We used a machine-learned model to estimate what the named method would give for every value below; these are not calculations or measurements. Some random noise has been added.

Checked the ML-estimated DFT-HSE06 binding energy E<sub>b</sub> (neutral pair from neutral constituents, energy released on pairing) for the Sb–Sb complex (Sb<sub>N</sub>–Sb<sub>N</sub>) in wurtzite aluminum nitride (P6<sub>3</sub>mc, No. 186) and got 1.14 eV.
The ML-estimated DFT-HSE06 functional places the total binding energy for a monovacancy with one Te and one Mg substituted in its first shell in diamond-cubic germanium (Fd-3m, #227) (remark: all defects neutral) at about 4.13 eV.
The ML-estimated DFT-r2SCAN value of the segregation energy per atom (most stable interface position minus a position inside the semiconductor) for interstitial Zn in the interfacial region of VN/Si (100) (remark: an idealized interface) is -2.0 eV.
Checked the ML-estimated DFT-HSE06 binding energy for neutral defects (> 0 is attractive) for a Te–Y defect pair (TeO–YGe) in tetragonal germanium(IV) oxide and got about 1.0 eV.
Modelling the Pb (111)/Hf-terminated HfB2 (0001) (aluminium diboride structure) interface with O at a coverage of 0.86 ML (remark: not checked against measurements) with ML-estimated DFT-r2SCAN, one finds that the relaxed work of separation (cost per unit area of detaching the film, with the impurity on the more favourable face) is 0.5 J/m^2.
System: the Au (001)/Al-terminated Nb2AlC (0001) (211 MAX structure) interface with an amount of P equivalent to 1.08 ML (remark: this method has passed no lab check, and failed one on pairs that react); functional: ML-estimated r2SCAN+rVV10; relaxed work of separation (impurity left on the energetically preferred surface): 1.48 J/m^2.
Going by ML-estimated DFT-r2SCAN, the segregation energy (dopant energy at the best interface site minus that inside the semiconductor) for a single Te atom replacing Si placed at the TaB2-on-Si (111) interface (remark: an idealized interface) should be -1.4 eV.
ML-estimated r2SCAN+rVV10 predicts the relaxed interfacial work of separation for Ag (001) on V-terminated SrVO3 (001) (cubic perovskite structure) with 5.5 atoms of Cl per square nanometre between them (remark: this method has passed no lab check, and failed one on pairs that react) to be about 0.8 J/m^2.
Evaluating the interfacial segregation energy for one Cl atom in an interstitial position at the interface that Ge (100) forms with amorphous Al0.8Y0.2O1.5 (remark: an idealized interface; a learned potential made the glass) with ML-estimated DFT-r2SCAN gives about -3.8 eV.
The short answer is that the ML-estimated DFT-HSE06 binding energy (positive if they attract) (between neutral defects) for a Be–Li defect pair (Be<sub>Ge</sub>–Li<sub>Ge</sub>) in zinc-blende SiGe (an ordered alloy) is about 0.77 eV.
The ML-estimated DFT-r2SCAN result for the segregation energy (final minus initial energy as the dopant leaves the semiconductor interior for the best interface site) of C at an interstitial site at the interface of Si (100) with an overlayer of RhGe (remark: an idealized interface) is about -1.96 eV.
